Approximate values from a learned model for possibly hypothetical materials (not first-principles results).

## Al7TlTe8Br4Cl4 (space group C2)
ML-r2SCAN+rVV10 results
ΔH_f: -0.96 eV/atom

## β-Al0.5In0.25Ga1.25O3/β-Lu1.5Al0.5O3 heterostructure on β-Ga2O3(001)
an ML model of a dielectric-dependent hybrid+SOC results
remark: this method failed a lab check
valence band discontinuity ΔE_v (positive if higher in β-Al0.5In0.25Ga1.25O3): -0.52 eV

## (La2O3)0.681(TiO2)0.185(HfO2)0.134 glass
ML-r2SCAN+rVV10 results
remark: a learned potential made the glass
dens.: 6.31 g/cc

## TmErO3 (space group P63/mmc), (11-20) surface, from the bulk band edges
ML-DFT-HSE06 results
remark: 4f levels left out
ionisation energy: 5.86 eV

## BaLaO2 (space group C2/m, no. 12), (001) facet
an ML model of the study of adsorption in HSE06 (starting from r2SCAN+rVV10's structures) results
E_ads(H) from HSE06: -0.66 eV

## amorphous Mo84Al16 oxide
ML-r2SCAN with HSE06's shift results
remark: a learned potential made the glass; this method failed a lab check
estimated optical band gap (Tauc): 3.98 eV

## Al3CLaS3Se (space group P422, no. 89), at 300 K
ML-DFT-r2SCAN results
lattice thermal conductivity without isotope scattering: 4.4 W m-1 K-1

## Ti4FeGeO10 (space group R-3c)
ML-r2SCAN+U results
effective mass (holes): 12.6 m_e

## Ag4Bi2O5 (space group Pnna, no. 52)
ML-DFT-r2SCAN results
remark: without LO-TO splitting
maximum zone-center phonon frequency (no LO-TO splitting): 599 cm^-1

## Rb9La2V3Pb4O19 (space group P-3), (0001) surface
ML-DFT-r2SCAN results
ionisation energy: 4.08 eV

## Bi4ClNb10O36Tc (space group P1, no. 1)
ML-DFT-r2SCAN results
incompressibility: 89 GPa

## Cr2MnO8 (space group P-1, no. 2)
ML-r2SCAN+U results
G: 22.8 GPa

## BiMg3Rh3 (space group I4mm, no. 107), (101) facet
ML-RPBE results
RPBE-calculated sulfur adsorption energy ΔE_S*: -1.83 eV

## Co (0001)/1L SnSe
ML-r2SCAN+rVV10 results
unrelaxed work of adhesion: 2.30 J m-2

## MnCr2 (space group Fd-3m)
ML-DFT-r2SCAN results
unscreened plasma frequency: 3.15 eV

## MgI2 (0001)/Zr3GeO8 (001) interface
ML-r2SCAN+rVV10 with HSE06 band edges results
valence band discontinuity ΔE_v (positive if higher in MgI2): 1.88 eV